{"formula": "Li3Mo4O8", "sg": "P2, #3", "xc": "ML-r²SCANh", "static dielectric constant κ": 15}